# Predictions of a model fitted to DFT for materials that may not exist

We ran ML-r2SCAN+U on GaGeF6 (space group P-1) and found that its maximum longitudinal phonon frequency at the Gamma point is 670 cm-1.
When Be2V2O7 (beryllium vanadium oxide) (space group C2/c) is calculated with ML-r2SCAN, the maximum longitudinal phonon frequency at the Gamma point is 1132 cm-1.
When Cd2CaCu2HgO6 (space group P4/mmm) is calculated with ML-r2SCAN, the maximum longitudinal phonon frequency at the Gamma point is 659 cm-1.
When KAl3(SeO4)2(OH)6 (space group R-3m) is calculated with ML-r2SCAN, the maximum longitudinal phonon frequency at the Gamma point is 3778 cm-1.
When Ba4GeC2O9 (space group P21/m) is calculated with ML-r2SCAN, the maximum longitudinal phonon frequency at the Gamma point is 1489 cm-1.
We ran ML-r2SCAN on LaSbS3 (space group Pnma) and found that its maximum longitudinal phonon frequency at the Gamma point is 327 cm-1.
We ran ML-r2SCAN on InGaSiF6 (space group P3m1) and found that its maximum longitudinal phonon frequency at the Gamma point is 794 cm-1.
When Ba3Sb2P4 (space group P21) is calculated with ML-r2SCAN, the maximum longitudinal phonon frequency at the Gamma point is 356 cm-1.
We ran ML-r2SCAN on KBO2 (space group Cc) and found that its maximum longitudinal phonon frequency at the Gamma point is 1516 cm-1.
We ran ML-r2SCAN on dolomite-type CaSn(BO3)2 and found that its maximum longitudinal phonon frequency at the Gamma point is 1399 cm-1.
When SrAg2GeF8 (space group I41/amd) is calculated with ML-r2SCAN, the maximum longitudinal phonon frequency at the Gamma point is 643 cm-1.
When CaLa2Se4 (calcium lanthanum selenide) (space group Fd-3m) is calculated with ML-r2SCAN, the maximum longitudinal phonon frequency at the Gamma point is 232 cm-1.
When NaBa2Fe2N3 (sodium barium iron nitride) (space group C2/c) is calculated with ML-r2SCAN, the maximum longitudinal phonon frequency at the Gamma point is 677 cm-1.
We ran ML-r2SCAN+rVV10 on Y10Te4Se6S5 (space group Cmc21) and found that its maximum longitudinal phonon frequency at the Gamma point is 335 cm-1.
We ran ML-r2SCAN on BaYGa3O7 (barium yttrium gallium oxide) (space group I-43d) and found that its maximum longitudinal phonon frequency at the Gamma point is 789 cm-1.
When CaZn2(VO4)2 (space group P-1) is calculated with ML-r2SCAN, the maximum longitudinal phonon frequency at the Gamma point is 963 cm-1.
We ran ML-r2SCAN+U on Y8V2Zn3O12 (yttrium vanadium zinc oxide) (space group Cmm2) and found that its maximum longitudinal phonon frequency at the Gamma point is 604 cm-1.
When Be2(BF4)F3 (space group Pnma) is calculated with ML-r2SCAN+rVV10, the maximum longitudinal phonon frequency at the Gamma point is 1266 cm-1.
We ran ML-r2SCAN+U on SrCa2La3Cr3O12 (space group C2/m) and found that its maximum longitudinal phonon frequency at the Gamma point is 748 cm-1.
When MgZn2CdTe4 (magnesium zinc cadmium telluride) (space group I-43m) is calculated with ML-r2SCAN+rVV10, the maximum longitudinal phonon frequency at the Gamma point is 278 cm-1.
When Sr3CaSb2S (space group P63/mcm) is calculated with ML-r2SCAN+rVV10, the maximum longitudinal phonon frequency at the Gamma point is 326 cm-1.
When chalcopyrite-type LiPN2 is calculated with ML-r2SCAN, the maximum longitudinal phonon frequency at the Gamma point is 1186 cm-1.
When GdHBr2 (space group Cm) is calculated with ML-r2SCAN+rVV10, the maximum longitudinal phonon frequency at the Gamma point is 1177 cm-1.
When RbSn4(AsO4)3 (space group R3c) is calculated with ML-r2SCAN, the maximum longitudinal phonon frequency at the Gamma point is 863 cm-1.
We ran ML-r2SCAN on CdFe4V2O12 (cadmium iron vanadium oxide) (space group Cmce) and found that its maximum longitudinal phonon frequency at the Gamma point is 943 cm-1.
We ran ML-r2SCAN+U on Cs2CrH4F10 (space group P-43m) and found that its maximum longitudinal phonon frequency at the Gamma point is 2917 cm-1.
We ran ML-r2SCAN on LaVO4 (lanthanum vanadium oxide) (space group I41/amd) and found that its maximum longitudinal phonon frequency at the Gamma point is 939 cm-1.
We ran ML-r2SCAN on MgTeO4 (space group Cmcm) and found that its maximum longitudinal phonon frequency at the Gamma point is 871 cm-1.
We ran ML-r2SCAN+rVV10 on Ba2ScGaSe5 (space group Cmc21) and found that its maximum longitudinal phonon frequency at the Gamma point is 299 cm-1.
We ran ML-r2SCAN on CsLuBiF7 (cesium lutetium bismuth fluoride) (space group Cmmm) and found that its maximum longitudinal phonon frequency at the Gamma point is 507 cm-1.
We ran ML-r2SCAN+U on Ge4O7 (space group P1) and found that its maximum longitudinal phonon frequency at the Gamma point is 895 cm-1.
We ran ML-r2SCAN on Y4Zr3In2B2O18 (space group P2) and found that its maximum longitudinal phonon frequency at the Gamma point is 1093 cm-1.